Machine-learning estimates, not calculations

{"formula": "NdHg(111)/BaNiO₃(101̄0) junction", "xc": "ML-estimated r2SCAN+rVV10", "remark": "this method failed a lab check: work of separation", "work of separation [J/m²]": 3.27}
{"formula": "Ir₃Si(001)/LaMg₃(100) junction", "xc": "ML-estimated r2SCAN+rVV10", "work of separation [J/m²]": 3.85}
{"formula": "cubic BN(110)/CaO(100) junction", "xc": "ML-estimated r2SCAN+rVV10", "work of separation [J/m²]": 0.58}
{"formula": "Pm-3m SrTl(100) on Immm Li2PdO2(001)", "xc": "ML-estimated r2SCAN+rVV10", "remark": "this method failed a lab check: work of separation", "work of separation [J/m²]": 1.31}
{"formula": "Ir(100)/MnAl(201) junction", "xc": "ML-estimated r2SCAN+rVV10", "work of separation [J/m²]": 5.37}
{"formula": "Ca(111)/B-type pentoxide-type Nb₂O₅(110) interface", "xc": "ML-estimated r2SCAN+rVV10", "remark": "this method failed a lab check: a work of adhesion's change between two substrates", "work of separation [J/m²]": 2.97}
{"formula": "V₃Sb(110)/Pd(111) junction", "xc": "ML-estimated r2SCAN+rVV10", "work of separation [J/m²]": 5.24}
{"formula": "P4132 Ta3Al2C(100) on Pm-3n Nb3Pt(100)", "xc": "ML-estimated r2SCAN+rVV10", "work of separation [J/m²]": 4.75}
{"formula": "Bi₂MgO₆(110)/BAs(110) junction", "xc": "ML-estimated r2SCAN+rVV10", "work of separation [J/m²]": 3.01}
{"formula": "CuAl₂(211)/YOF(011̄2) junction", "xc": "ML-estimated r2SCAN+rVV10", "remark": "this method failed a lab check: work of separation", "work of separation [J/m²]": 1.07}
{"formula": "Mg(0001)/Ac(111) junction", "xc": "ML-estimated r2SCAN+rVV10", "work of separation [J/m²]": 1.46}
{"formula": "BaSe(100)/MgO(100) junction", "xc": "ML-estimated r2SCAN+rVV10", "work of separation [J/m²]": 0.42}
{"formula": "C2/m Zn2V2O7(111) on C2/c CaAl4O7(110)", "xc": "ML-estimated r2SCAN+rVV10", "work of separation [J/m²]": 1.78}
{"formula": "P-3m1 Ti2O(01-11) on R-3m NaLuS2(10-14)", "xc": "ML-estimated r2SCAN+rVV10", "remark": "this method failed a lab check: work of separation", "work of separation [J/m²]": 1.07}
{"formula": "PdTe(101̄0)/Mo₂N(001) junction", "xc": "ML-estimated r2SCAN+rVV10", "work of separation [J/m²]": 2.02}
{"formula": "Ta₂Si(112)/TaO₂(100) junction", "xc": "ML-estimated r2SCAN+rVV10", "work of separation [J/m²]": 3.07}